Estimated by a model fitted to DFT

LaSF (001) grown on ScAlN2 (010) [wurtzite (10-10)] / ML-predicted r2SCAN+rVV10 / work of interfacial separation: 1 J/m²
Nb3Al2C (100) grown on MgTe2 (100) / ML-predicted r2SCAN+rVV10 (remark: this method failed a lab check: work of separation) / work of interfacial separation: 2 J/m²
Ta2B (001) grown on ZnP2 (001) / ML-predicted r2SCAN+rVV10 (remark: this method failed a lab check: work of separation) / work of interfacial separation: 2.3 J/m²
ZrTe3 (001) grown on Nd (0001) / ML-predicted r2SCAN+rVV10 / work of interfacial separation: 1.8 J/m²
Pm-3m LaZn(111) on R-3c ScBO3(10-11) / ML-predicted r2SCAN+rVV10 (remark: this method failed a lab check: work of separation) / work of interfacial separation: 1.1 J/m²
Ru (0001) grown on HfIr3 (100) / ML-predicted r2SCAN+rVV10 / work of interfacial separation: 5.5 J/m²
Cs2HgO2 (001) grown on Ba2SnO4 (001) / ML-predicted r2SCAN+rVV10 / work of interfacial separation: 0.5 J/m²
Co2MnGe (100) grown on NaTmS2 (10-14) / ML-predicted r2SCAN+rVV10 (remark: this method failed a lab check: work of separation) / work of interfacial separation: 1.9 J/m²
MoB2 (01-12) grown on TiAlN2 (001) [rock salt (100)] / ML-predicted r2SCAN+rVV10 / work of interfacial separation: 3.4 J/m²
SiC (110) (F-43m) grown on HfS3 (001) / ML-predicted r2SCAN+rVV10 / work of interfacial separation: 0.8 J/m²
Pd (111) grown on Bi2GeTe4 (0001) / ML-predicted r2SCAN+rVV10 (remark: this method failed a lab check: work of separation) / work of interfacial separation: 1.6 J/m²
Bi3Se4 (0001) grown on MgAg (100) / ML-predicted r2SCAN+rVV10 / work of interfacial separation: 1.8 J/m²
NiSb2 (101) grown on ZrRu (100) / ML-predicted r2SCAN+rVV10 / work of interfacial separation: 3.1 J/m²
BaSnF6 (10-10) grown on Cs2PbCl6 (100) / ML-predicted r2SCAN+rVV10 / work of interfacial separation: 0.4 J/m²
MoSi2 (101) grown on SiSe2 (010) / ML-predicted r2SCAN+rVV10 (remark: this method failed a lab check: work of separation) / work of interfacial separation: 0.4 J/m²
Ni3Se2 (01-12) grown on CuSe2 (101) / ML-predicted r2SCAN+rVV10 / work of interfacial separation: 0.7 J/m²
P63/mmc AuSn(10-11) on P4/mbm Mo3B2(100) / ML-predicted r2SCAN+rVV10 / work of interfacial separation: 3 J/m²
YCu5 (0001) grown on Nb3Au (111) / ML-predicted r2SCAN+rVV10 / work of interfacial separation: 3.6 J/m²
NdZn (110) grown on MoC (10-10) / ML-predicted r2SCAN+rVV10 / work of interfacial separation: 3.5 J/m²
Ca(111) on CoSi(001) (FeSi structure) / ML-predicted r2SCAN+rVV10 (remark: this method has passed no lab check, and failed one on pairs that react) / work of separation (WoS): 2.6 J/m²
Pb (111) bonded to O-terminated PdCoO2 (0001) / ML-predicted r2SCAN+rVV10 (remark: this method has passed no lab check, and failed one on pairs that react) / work of separation (WoS): 2.5 J/m²
MgAg (100) grown on Zr9S2 (001) / ML-predicted r2SCAN+rVV10 / work of interfacial separation: 2.7 J/m²
Co2Al9 (101) grown on δ-NbN (100) / ML-predicted r2SCAN+rVV10 / work of interfacial separation: 2.2 J/m²
Fe2B (101) grown on CuInO2 (01-12) / ML-predicted r2SCAN+rVV10 (remark: this method failed a lab check: work of separation) / work of interfacial separation: 1.6 J/m²
ZnO (0001)A grown on AgScSe2 (10-10) / ML-predicted r2SCAN+rVV10 / work of interfacial separation: 1.2 J/m²
P63/mmc Os(10-10) on R-3m NaScO2(0001) / ML-predicted r2SCAN+rVV10 (remark: this method failed a lab check: work of separation) / work of interfacial separation: 0.8 J/m²
Rh (111) grown on W2B (001) / ML-predicted r2SCAN+rVV10 / work of interfacial separation: 6.1 J/m²
Fm-3m LaTe(100) on Pmn21 Cu2CdGeS4(010) / ML-predicted r2SCAN+rVV10 (remark: this method failed a lab check: work of separation) / work of interfacial separation: 1 J/m²
Pnma Ru2Si(010) on R-3m RbHoSe2(10-14) / ML-predicted r2SCAN+rVV10 (remark: this method failed a lab check: work of separation) / work of interfacial separation: 1.3 J/m²
Pnma La2TiO5(001) on F-43m ZnS(100) / ML-predicted r2SCAN+rVV10 / work of interfacial separation: 1.3 J/m²
Fm-3m Cu(100) on Fd-3m MgCu2(100) / ML-predicted r2SCAN+rVV10 / work of interfacial separation: 3.3 J/m²
Pm-3n W(111) on Immm Li2PdO2(001) / ML-predicted r2SCAN+rVV10 (remark: this method failed a lab check: work of separation) / work of interfacial separation: 2.3 J/m²